## crystalline WSrC2 gate electrode on Al2O3, interfacial oxygen 2 nm⁻²
ML-DFT (r2SCAN) results
remark: a learned potential made the glass
work per unit area to separate the interface without relaxation: 2.49 J m⁻²

## Y2NiMnO6 [P21/c, #14]
ML-DFT (r2SCAN) results
remark: without LO-TO splitting
highest optical phonon frequency at Γ: 642 cm⁻¹

## amorphous Al43La31Si26 oxide
an ML model of a learned potential results
mass density (ρ): 3.99 g/cc

## KTaO3/NaTa0.25Sb0.75O3 heterostructure, coherently strained to (001)-oriented LaScO3
an ML model of a dielectric-dependent hybrid + spin-orbit coupling results
remark: this method failed a lab check
conduction-band offset (NaTa0.25Sb0.75O3 minus KTaO3): -0.58 eV

## ZnInGaTe4 [I-4, #82], (001) surface, from the bulk band edges
ML-hybrid DFT (HSE06) results
ionisation energy: 5.37 eV

## ordered In0.5Ga0.5Sb [P-4m2, #115], diffusion of interstitial gallium, ion charge: 3, path: the easiest
ML-HSE06 on a learned potential's paths results
Em: 0.79 eV

## amorphous tungsten-nickel-phosphorus (39 at.% W, 31 at.% Ni and 30 at.% P)
ML-DFT (r2SCAN) results
remark: a learned potential made the glass; the modulus is about 15% above a fully relaxed glass's
Young's modulus (Y): 184 GPa

## CsLaSe2 [R-3m, #166], (10-11) surface, from the bulk band edges
ML-hybrid DFT (HSE06) results
ionisation energy: 4.73 eV